1. MgCdSeTe (R3m): ML-HSE optical permittivity ε$_{opt}$ 5.61
2. Ba$_{4}$MnSn$_{3}$O$_{12}$ (Im$\bar{3}$m, no. 229): ML-HSE06, on the structure from r2SCAN+U optical permittivity ε$_{opt}$ 4.74
3. Ba$_{6}$Li$_{2}$Mn$_{3}$Zn$_{4}$F$_{35}$ (I4cm, no. 108): ML-HSE optical permittivity ε$_{opt}$ 2.48
4. CrTiMoO$_{6}$ (P4$_{2}$nm, no. 102): ML-HSE optical permittivity ε$_{opt}$ 6.75
5. K2PtCl6-type Cl6Rb2Ru: ML-r2SCAN+rVV10 and HSE06 optical permittivity ε$_{opt}$ 3.29
6. RbBTe$_{3}$ (P2$_{1}$/c, no. 14): ML-r2SCAN and r2SCAN+rVV10 optical permittivity ε$_{opt}$ 6.42
7. GdSbAl$_{2}$O$_{6}$ (Pm, no. 6): ML-HSE06, on the structure from r2SCAN high-frequency dielectric constant (HSE06) 4.28
8. Sn$_{5}$S$_{4}$Se (R3m, no. 160): ML-r²SCAN r2SCAN high-frequency relative permittivity 15.2
9. SrY$_{3}$HfN$_{5}$ (Pm, no. 6): ML-B3LYP optical permittivity ε$_{opt}$ 6.83
10. CuInP$_{2}$Se$_{6}$ (P$\bar{3}$1c, no. 163): ML-r2SCAN and r2SCAN+rVV10 optical permittivity ε$_{opt}$ 8.6
11. ZnBi$_{2}$ (P4$_{1}$2$_{1}$2, no. 92): ML-r2SCANh optical permittivity ε$_{opt}$ 17.6
12. Al$_{3}$BN$_{4}$ (Pmn2$_{1}$, no. 31): ML-HSE optical permittivity ε$_{opt}$ 4.26
13. SrCaAs$_{2}$O$_{7}$ (P$\bar{1}$, no. 2): ML-r²SCAN optical permittivity ε$_{opt}$ 2.98
14. BaHgSnS$_{4}$ (Ama2, no. 40): ML-HSE optical permittivity ε$_{opt}$ 5.14
15. Ba$_{7}$Rh(BO$_{3}$)$_{6}$ (R$\bar{3}$, no. 148): ML-HSE optical permittivity ε$_{opt}$ 3.36
16. Cs$_{3}$Na$_{2}$Ta$_{3}$P$_{6}$O$_{26}$ (P$\bar{1}$, no. 2): ML-r²SCAN optical permittivity ε$_{opt}$ 2.72
17. Ca$_{2}$YAlO$_{6}$ (C2/m, no. 12): ML-HSE optical permittivity ε$_{opt}$ 3.50
18. Ba$_{4}$WN$_{4}$Br$_{2}$ (P2$_{1}$/m, no. 11): ML-r2SCAN and r2SCAN+rVV10 optical permittivity ε$_{opt}$ 4.23
19. Ag$_{4}$PbP$_{10}$ (R3m, no. 160): ML-HSE optical permittivity ε$_{opt}$ 11.5
20. PtInF$_{6}$ (P$\bar{1}$, no. 2): ML-r2SCAN and HSE06 optical permittivity ε$_{opt}$ 2.69
21. Na$_{2}$CrSe$_{4}$ (P2$_{1}$/c, no. 14): ML-r2SCAN+U and HSE06 optical permittivity ε$_{opt}$ 6.13
22. C$_{2}$H$_{2}$N$_{6}$ (P2$_{1}$/c, no. 14): ML-r²SCAN r2SCAN high-frequency relative permittivity 2.85
23. Gd$_{2}$W$_{2}$CrO$_{12}$ (P2$_{1}$2$_{1}$2$_{1}$, no. 19): ML-HSE optical permittivity ε$_{opt}$ 2.90
24. Al$_{2}$Ge$_{2}$O$_{7}$ (P2$_{1}$/c, no. 14): ML-r²SCAN optical permittivity ε$_{opt}$ 3.05